Estimated by a model fitted to DFT

Compound & Theory & Remark & Work of separation [J/m²] \\
\hline
cubic LaSe(100)/tetragonal AgLaOS(102) & ML-estimated r2SCAN+rVV10 & this method failed a lab check: work of separation & 0.94 \\
cubic NbO(100)/tetragonal TaMoN(001) & ML-estimated r2SCAN+rVV10 & - & 4.09 \\
hexagonal AlB2(0001)/tetragonal ZnGeP2(101) & ML-estimated r2SCAN+rVV10 & this method failed a lab check: work of separation & 1.54 \\
Ir(111)–SiC(10−10) (4H structure) interface & ML-estimated r2SCAN+rVV10 & this method failed its lab check & 3.53 \\
In(101) on N-ended Ti3AlN(111) (antiperovskite structure) & ML-estimated r2SCAN+rVV10 & this method has passed no lab check, and failed one on pairs that react & 1.52 \\
fcc Pd(110)/orthorhombic Hf3AlN(010) & ML-estimated r2SCAN+rVV10 & - & 5.42 \\
orthorhombic Ru2Si(001)/cubic LaS(100) & ML-estimated r2SCAN+rVV10 & - & 2.41 \\
face-centered cubic Ag(111)/orthorhombic Pd3S(001) & ML-estimated r2SCAN+rVV10 & - & 2.07 \\
cubic ScAl3(110)/tetragonal BaTiO3(110) & ML-estimated r2SCAN+rVV10 & this method failed a lab check: work of separation & 1.95 \\
P63/mmc Ti2AlN(0001) on R-3c CaCO3(0001) & ML-estimated r2SCAN+rVV10 & this method failed a lab check: work of separation & 2.29 \\
P63/mmc Ti3Al(0001) on Fm-3m Al(111) & ML-estimated r2SCAN+rVV10 & - & 3.8 \\
Au(001)–LaInO3(100) (orthorhombic perovskite structure) interface & ML-estimated r2SCAN+rVV10 & this method failed a lab check: a work of adhesion's change between two substrates & 1.12 \\
trigonal Ta2C(0001)/cubic SrTl(110) & ML-estimated r2SCAN+rVV10 & - & 2.43 \\
orthorhombic Pt2Ge3(100)/cubic C(110) & ML-estimated r2SCAN+rVV10 & this method failed a lab check: work of separation & 3.54 \\
spinel Co3O4(100)/tetragonal Sr3Ti2O7(001) & ML-estimated r2SCAN+rVV10 & - & 2.16 \\
tetragonal RbN3(100)/tetragonal BaSe3(100) & ML-estimated r2SCAN+rVV10 & - & 0.28 \\
tetragonal Ta5Si3(110)/cubic ScPtSb(110) & ML-estimated r2SCAN+rVV10 & this method failed a lab check: work of separation & 3.02 \\
rhombohedral LiPb(11-20)/cubic HfO2(110) & ML-estimated r2SCAN+rVV10 & this method failed a lab check: work of separation & 1.6 \\
cubic Laves phase ScNi2(110)/cubic Cu3NbS4(110) & ML-estimated r2SCAN+rVV10 & this method failed a lab check: work of separation & 2.28 \\
Pm-3m ZrRh3(111) on C2/m Sr2Ru3O10(100) & ML-estimated r2SCAN+rVV10 & - & 2.65 \\
orthorhombic RuB2(100)/cubic antiperovskite Ca3PN(110) & ML-estimated r2SCAN+rVV10 & this method failed a lab check: work of separation & 1.39 \\
Sb(0001)–MgB2(10−11) (aluminium diboride structure) interface & ML-estimated r2SCAN+rVV10 & this method has passed no lab check, and failed one on pairs that react & 0.9 \\
cubic ScAl3(111)/hexagonal PdTe(10-10) & ML-estimated r2SCAN+rVV10 & - & 1.69 \\
WC-type MoP(10-10)/tetragonal BaNb4O6(001) & ML-estimated r2SCAN+rVV10 & - & 1.59 \\